Estimates from a network trained on simulations for known or invented materials (not simulated directly)

glassy Si23S77 was studied in an ML model of a learned potential, where its ρ equals 1.8 g/cm3.
As2NaPa [R-3m] was studied in ML-HSE06, where its predicted Eg equals 1.7 eV.